Surrogate-model predictions

Formula & Symmetry & System & Method & Migration barrier [eV] \\
\hline
BN & F-43m & Ge migration by the vacancy mechanism, zinc-blende, on B's site, paired with a vacancy of B, charge -2 & ML-predicted DFT (r2SCAN) & 3.58 \\
diamond-cubic carbon & - & C-vacancy-assisted migration of C-site S, 2+ charge state & surrogate hybrid DFT (HSE06) & 8.12 \\
zinc blende ZnS & - & diffusion of interstitial Lu, 3+ charge state & ML-DFT (r2SCAN) & 1.33 \\
TiSi2 & Fddd & Mn migration by the vacancy mechanism, C54, on Si's site, paired with a vacancy of Si & ML-estimated DFT (r2SCAN) & 1.3 \\
4H-silicon carbide & - & diffusion of interstitial Ni, 2+ charge state & estimated DFT (r2SCAN) & 2.18 \\
zinc blende gallium phosphide & - & diffusion of interstitial N, neutral charge state & ML-DFT (r2SCAN) & 1.36 \\
bixbyite scandium oxide & - & diffusion of interstitial Fe, 2+ charge state & surrogate DFT (r2SCAN) & 1.5 \\
polar orthorhombic hafnium oxide & - & diffusion of interstitial P, 1+ charge state & ML-predicted DFT (r2SCAN) & 1.13 \\
diamond-cubic germanium & - & diffusion of interstitial Cl, 1- charge state & ML-predicted DFT (r2SCAN) & 1.17 \\
In2O3 & Ia-3 & Si migration by the interstitial mechanism, bixbyite, charge 0 & ML-estimated DFT (r2SCAN) & 1.63 \\
α-quartz germanium dioxide & - & diffusion of interstitial S, 2- charge state & estimated DFT (r2SCAN) & 0.53 \\
monoclinic zirconia & - & O-vacancy-assisted migration of O-site I, 1- charge state & ML-estimated hybrid DFT (HSE06) & 3.21 \\
hexagonal lanthanum oxide & - & diffusion of interstitial Pd, 2+ charge state & surrogate DFT (r2SCAN) & 1.11 \\
fluorite-type calcium fluoride & - & Ca-vacancy-assisted migration of Ca-site Re, 3+ charge state & ML-DFT (r2SCAN) & 3.1 \\
zinc blende gallium antimonide & - & Ga-vacancy-assisted migration of Ga-site Ta, 2- charge state & estimated hybrid DFT (HSE06) & 2.01 \\
zinc blende ZnSe & - & diffusion of interstitial Nb, 1+ charge state & ML-estimated DFT (r2SCAN) & 1.2 \\
Al2O3 & C2/m & K migration by the vacancy mechanism, θ-phase, on Al's site, paired with a vacancy of Al, charge -5 & ML-predicted DFT (r2SCAN) & 2.84 \\
anatase titanium dioxide & - & diffusion of interstitial Ru, 3+ charge state & ML-estimated hybrid DFT (HSE06) & 1.49 \\
AlAs & F-43m & I migration by the vacancy mechanism, zinc-blende, on As's site, paired with a vacancy of As, charge -1 & ML-predicted DFT (r2SCAN) & 3.02 \\
diamond-cubic silicon & - & Si-vacancy-assisted migration of Si-site Fe, 3+ charge state & surrogate DFT (r2SCAN) & 1.6 \\
ZnTe & F-43m & P migration by the interstitial mechanism, zinc-blende, charge +1 & estimated DFT (r2SCAN) & 0.44 \\
wurtzite zinc oxide & - & diffusion of interstitial Ge, neutral charge state & ML-DFT (r2SCAN) & 0.85 \\
bulk 2H-tungsten disulfide & - & diffusion of interstitial Zr, neutral charge state & ML-DFT (r2SCAN) & 1.44 \\
tetragonal strontium titanate & - & diffusion of interstitial F, 1- charge state & ML-predicted DFT (r2SCAN) & 1.01 \\